Surrogate-model predictions.

| crystal | space group | case | method | remark | result |
|---|---|---|---|---|---|
| Na in Al at 700 K | - | - | ML-DFT (r2SCAN) | - | free energy of segregation to grain boundaries -0.77 eV |
| Au₇Sn₃ | #71 | - | ML-DFT (r2SCAN) | - | energy of formation 0.01 eV per atom |
| Mn2Sc2O7 | Fd-3m | O migration by the vacancy mechanism, charge: -2, path: the easiest | ML-HSE06 on a learned potential's paths | - | migration barrier 0.76 eV |
| Na₄MnGe₂Se₆ | #5 | - | ML-DFT (r2SCAN) | - | shear modulus 14.9 GPa |
| (001) LiCu₆Ga surface | #123 | - | ML-DFT (r2SCAN) | - | surface energy 1.38 J/m² |
| In4Ge2W9 | P31m | - | ML-DFT (r2SCAN) | - | bulk modulus 152 GPa |
| CrIr2O7 | Immm | - | ML-r²SCAN+rVV10 | - | shear modulus 105 GPa |
| Na4Pd2Pt2MnGa | P2/m | - | ML-DFT (r2SCAN) | - | estimated band gap 0.00 eV |
| InP/In₀.₉₃₇₅Ga₀.₀₆₂₅P₀.₉₃₇₅Sb₀.₀₆₂₅ heterojunction, coherently strained to (110)-oriented InP | - | - | ML-HSE06 + spin-orbit coupling | this method failed a lab check | electron barrier from the first layer into the second -0.05 eV |
| (101̄2) AuAsTeO₆ surface | #163 | - | ML-RPBE | - | adsorption energy of CO by RPBE -0.83 eV |
| a-As₁₉Ge₁₆Sb₂₇Se₃₈ | - | - | ML-r²SCAN+D3 | a learned potential made the glass | formation energy -0.05 eV/atom |
| titanium | #194 | dilute Cu dopant | ML-DFT (r2SCAN) | - | heat of solution from its element 0.38 eV |